At the ML-r2SCAN level, a neutral oxygen vacancy (V_O) in Ca2O6TiZr in R3 shows a total magnetic moment difference (cell with one vacancy minus perfect cell) of 0.003 μB.
According to ML-r2SCAN, gadolinium oxyselenide in P-3m1 has a vib. free energy (1000 K) of -322 meV atom⁻¹.
According to ML-r2SCAN+rVV10, Ca2K3Se6U in C2 has a CB1–CB2 separation of 0.20 eV.
According to ML-r2SCAN+rVV10, Cs2SiTe4Zn in I-42m has an estimated minimum direct energy gap of 1.67 eV.
According to ML-r2SCAN+rVV10, a trigonal BeF2 (10-10)/tetragonal CuGaSe2 (110) junction has a shortest interatomic distance across the interface of 1.91 Å.
According to ML-HSE06, Ac2Ba2O5 in Cmce has a bandgap calculated with spin–orbit coupling (SOC) of 4.29 eV.
At the ML-r2SCAN level, Ge3La2Mg4Y in P-4m2 shows a spectral width of the hyperbolic regime of 0.000 eV.
At the ML-r2SCAN level, LaRh6Zn4 in P-6m2 shows an ε″ (interband, 5 eV) of 6.27.
At the ML-r2SCAN level, Y3Zn2Ge2 in Fdd2 shows an ε″ (interband, 3 eV) of 11.3.
At the ML-r2SCAN+rVV10 level, Ba2KSb3Zn2 in Pnnm shows a cohesive energy of the solid of 2.96 eV per atom.
According to ML-r2SCAN, N2WZr2 in C2/c has a λ_dip (reflectance) of 562 nm.
According to ML-r2SCAN, AuPd12Pt5 in C2/m has a minimum unscreened plasma energy over polarizations of 4.98 eV.